A machine-learned model estimated all of the following values to approximate the stated functional; they are not calculations or measurements. Some random noise has been added.

Turning to an overlayer of Zr(0001) on Sc2O3(110) (bixbyite structure) with Si at 8.1 atoms per nm² at the buried interface (remark: not checked against measurements), the ML-r2SCAN relaxed separation energy per unit area amounts to 1.19 J/m².
When an overlayer of Nb(110) on rutile-type MgF2(101) with 1.3e15 Cl atoms per square centimetre at the buried interface (remark: not checked against measurements) is treated with ML-r2SCAN, the impurity-modified work of separation is 0.2 J/m².
Within the ML-r2SCAN approximation, the relaxed work of separation (cost per unit area of detaching the film, with the impurity on the more favourable face) for the Ag(111)/Si-ended V3Si(111) (A15 structure) junction incorporating S at 13.2 atoms per nm² (remark: not checked against measurements) takes the value 0.4 J/m2.
For the Rh(111)/TiN(001) (rock salt structure) interface with Zr at a coverage of 0.20 ML (remark: not checked against measurements), the work of separation after relaxation expected from ML-r2SCAN is 2.10 J/m².
If ML-r2SCAN+rVV10 is used for Cr(110) in contact with KCl(110) (rock salt structure) across an interface containing 4.5 H atoms per square nanometre (remark: this method failed a lab check: a work of adhesion's change between two substrates), the resulting relaxed adhesion energy (work per area to split the interface, minimized over which surface keeps the impurity) is about 0.5 J/m2.
